Rough figures, taken from calculations and perturbed at random

{"compound": "sapphire (Al2O3)", "system": "N-on-O substitution adjacent to H at an interstitial site", "method": "approximate HSE06", "defect-pair binding energy for N_O(-1) + H_i(+1) → N_O–H_i(0) [eV]": 2.71}
{"compound": "monoclinic HfO2", "system": "In substituting for Hf directly beside Ti substituting for Hf", "method": "approximate HSE06", "complex binding energy, In_Hf(-1) + Ti_Hf(-1) → In_Hf–Ti_Hf(-2) [eV]": -0.09}
{"compound": "wurtzite GaN", "space_group": "P63mc", "system": "nearest-neighbour pair of Zn on the Ga sublattice and As on the N sublattice", "method": "approximate HSE06", "remark": "As_N–Zn_Ga can rearrange into a lower defect", "0/-1 transition level relative to the CBM (downward) [eV]": 1.79}
{"compound": "diamond cubic Si", "space_group": "Fd-3m", "system": "nearest-neighbour configuration of the Zn_Si substitutional defect and the B-on-Si substitution", "method": "approximate HSE06", "binding energy (positive if they attract) (Fermi level at mid-gap) [eV]": 0.05}
{"compound": "HfZrO4", "space_group": "Pc", "system": "Ta on the Hf sublattice immediately neighbouring substitutional N on the O site, an ordered alloy", "method": "approximate HSE06", "binding energy of the complex formed via N_O(+2) + Ta_Hf(+1) → N_O–Ta_Hf(+3) [eV]": 0.02}
{"compound": "SiC", "system": "Si-site O with an adjacent Si vacancy [0], 3C, unpaired electrons: 2", "method": "approximate r2SCAN", "remark": "The search reached its limit of time before it had tried every likely hop, so a lower path is likelier than usual; In r2SCAN the search met a form with two or more host atoms on other elements' sites, 4.7 eV under the path's top; The r2SCAN search in 128 sites also met a path whose top is at only about 6.1 eV; If the spin changes on the way, to 0 unpaired electrons, the barrier in r2SCAN could be as low as 4.90 eV, or lower if opposite spins part; If the spin changes on the way, to 0 unpaired electrons, the barrier in HSE06 could be as low as 5.23 eV, or lower if opposite spins part; In r2SCAN, in the smaller cell, this record's own spin lies at only 5.03 eV at the highest saddle of the path with 0 unpaired electrons", "rate-limiting migration barrier (in all three dimensions) [eV]": 6.96}